Rough figures, taken from calculations and perturbed at random

Compound  Space group  Case  Functional  Remark  Result
2H-MoS2  P63/mmc, no. 194  Cl-Se pair (Cl_S–Se_S)  approximate HSE06 hybrid DFT  Cl_S–Se_S(0) has its parts in two layers  (0/+) thermodynamic transition level above the valence band edge 0.85 eV
HfZrO4  Pc  Sc on Hf's site next to Ti on Hf's site, an ordered alloy  approximate HSE06 hybrid DFT  -  (3-/2-) thermodynamic transition level above the valence band edge 5.1 eV
baddeleyite-type HfO2  -  C-F pair (C_O–F_i)  approximate HSE06 hybrid DFT  C_O–F_i(+4) can rearrange into a lower defect; C_O–F_i(+3) can rearrange into a lower defect; C_O–F_i can rearrange into a lower defect  (3+/4+) thermodynamic transition level above the valence band edge 1.89 eV
wurtzite GaN  P63mc, no. 186  Ca-H pair (Ca_Ga–H_i)  approximate HSE06 hybrid DFT  -  (0/+) thermodynamic transition level above the valence band edge 0.41 eV
4H-SiC  -  As-B pair (As_Si–B_C)  approximate HSE06 hybrid DFT  -  (0/+) thermodynamic transition level above the valence band edge -0.14 eV
w-AlN  -  Si-vacancy pair (Si_Al–V_N)  approximate HSE06 hybrid DFT  -  (-/0) thermodynamic transition level above the valence band edge 4.43 eV
C  Fd-3m, no. 227  Mg-P pair (Mg_C–P_C)  approximate HSE06 hybrid DFT  -  (-/0) thermodynamic transition level above the valence band edge 3.47 eV
monoclinic ZrO2  P21/c  F on O's site next to interstitial H  approximate HSE06 hybrid DFT  at or just beyond a band edge in HSE06  (2-/0) thermodynamic transition level above the valence band edge 5.8 eV
alpha-quartz SiO2  P3221, no. 154  P-vacancy pair (P_Si–V_Si)  approximate HSE06 hybrid DFT  P_Si–v_Si(+1) may not be converged  (0/+) thermodynamic transition level above the valence band edge 2.34 eV
c-Si  -  Au-B pair (Au_Si–B_Si)  approximate HSE06 hybrid DFT  -  (2-/-) thermodynamic transition level above the valence band edge 1.56 eV
rhombohedral LaAlO3  -  Sr-H pair (Sr_La–H_i)  approximate HSE06 hybrid DFT  -  (2-/0) thermodynamic transition level above the valence band edge 4.15 eV
diamond-cubic Ge  -  vacancy-vacancy pair (V_Ge–V_Ge)  approximate HSE06 hybrid DFT  v_Ge–v_Ge(0) may not be converged  (2-/0) thermodynamic transition level above the valence band edge 0.4 eV